Zr<sub>3</sub>Ga<sub>4</sub>Co<sub>12</sub>Sn<sub>3</sub>B<sub>2</sub> (Pnma, No. 62) by ML-r2SCAN => phonon-limited resistivity at 300 K 60 μΩ cm
I<sub>2</sub>RbNiH<sub>6</sub> (I4/mmm, No. 139) by ML-HSE06 => estimated band gap 2.60 eV
melt-quenched amorphous Te<sub>0.69</sub>Ag<sub>0.31</sub> by ML-r2SCAN (remark: a learned potential made the glass) => static dielectric constant 35.2
Pna21 MgGeN2(010) on Fm-3m Rb2O(100), fit 2 by ML-r2SCAN+rVV10 (remark: this method failed a lab check) => work of separation 0.45 J/m²
cubic Sc<sub>4</sub>C<sub>3</sub>(110)/trigonal ZrS<sub>2</sub>(0001) junction, coincidence cell 2 by ML-r2SCAN+rVV10 with HSE06 band edges => valence offset (film less substrate) 1.51 eV
melt-quenched amorphous Hf<sub>0.81</sub>Pb<sub>0.19</sub>O<sub>x</sub> by ML-r2SCAN (remark: a learned potential made the glass) => static dielectric constant 20.3
GdRu2Sb (Fm-3m) by ML-r2SCAN => bulk modulus 171 GPa
Ba3SiSe5 (Pnma), Ba migration by the vacancy mechanism, charge: 2, path: the easiest by ML-HSE06 on a learned potential's paths => migration barrier 0.93 eV
CsMgThSbSe<sub>2</sub> (Cmcm, No. 63) by ML-r2SCAN+rVV10 => estimated band gap 1.20 eV
CuAu(101) on SrF2(110) (fluorite structure) by ML-r2SCAN+rVV10 (remark: this method failed a lab check) => work of separation 0.46 J/m²
In<sub>2</sub>Al<sub>3</sub>Sb<sub>3</sub>P<sub>2</sub> (Imm2, No. 44) by ML-G0W0 with spin-orbit coupling => estimated band gap 1.48 eV
Ca5In3 (P-62m), (30-31) surface by ML-r2SCAN => work function 3.05 eV
Cu<sub>2</sub>CdGeTeS<sub>3</sub> (Cm, No. 8), Cd vacancy by ML-r2SCAN+rVV10 with HSE06 band edges (remark: further charges may be stable) => transition level above valence band (0/-1) 0.03 eV
CoSi<sub>2</sub> deposited on BAs(110) by ML-r2SCAN => interface energy 1.67 J/m²
ZrIn<sub>4</sub>Ge<sub>2</sub>O<sub>12</sub> (C2/c, No. 15) by ML-r2SCAN => mean electron mass 0.29 m_e
TiSn<sub>15</sub>S<sub>32</sub> (R-3m, No. 166), Ti-on-Sn antisite defect by ML-DD-RSH-CAM (remark: further charges may be stable) => transition level above valence band (0/-1) 1.98 eV